A machine-learned model estimated all of the following values to approximate the stated functional; they are not calculations or measurements. Some random noise has been added.

We consider an interface between amorphous ScTaO4 and Si(001) containing the Ni_i defect (remark: an idealized interface; a learned potential made the glass), for which the estimated r2SCAN solute segregation energy (energy with the dopant at its preferred interface site less that with it in the semiconductor) is 0.11 eV.
According to estimated r2SCAN, the best-site segregation energy for Li at an interstitial site sitting between the Sr (fcc) film and the Si(001) surface (remark: an idealized interface) equals -0.4 eV.
With the estimated r2SCAN functional, the work of adhesion (energy per area to part the interface into relaxed surfaces, leaving the impurity where the energy is lower) for the Ag(111)/rock salt-type TaN(001) interface with 6.6e14 O atoms per square centimetre (remark: not checked against measurements) works out to 0.8 J/m2.
The entry for a single W atom replacing Si in the first coordination shell of one W atom in an interstitial position in SiGe, ordered as zinc blende (the real alloy is random) records the estimated HSE06 pairing energy (isolated neutral defects minus neutral pair, positive if bound) as 2.41 eV.
Estimated r2SCAN predicts the segregation energy (final minus initial energy as the dopant leaves the semiconductor interior for the best interface site) for Al occupying one Si site at the GdSi2 (ThSi2 type)/Si(001) interface (remark: an idealized interface) to be -1.6 eV.
In the case of an extra Sc atom between lattice sites at the plane of contact between Nb3Ga and Ge(110) (remark: an idealized interface), the dopant segregation energy (best interface site relative to the semiconductor interior, negative if the interface is preferred) from estimated r2SCAN is about -2.7 eV.
The estimated r2SCAN number for the interface segregation energy (referenced to the dopant inside the semiconductor, negative if the best interface site attracts it) of the NiSi2 (fluorite type)/Si(110) heterointerface hosting a single Zn atom replacing Si (remark: an idealized interface) is about -2.5 eV.
Checked the estimated HSE06 neutral-state binding energy for a defect pair in 3C-SiC with Bi substituting for C next to an extra Zr atom between lattice sites and got about 0.59 eV.
Estimated r2SCAN puts the relaxed work of separation (impurity left on the energetically preferred surface) for Al(001) deposited over O at a coverage of 0.70 ML on Mg-ended cubic perovskite-type KMgF3(001) (remark: not checked against measurements) at 0.9 J/m2.
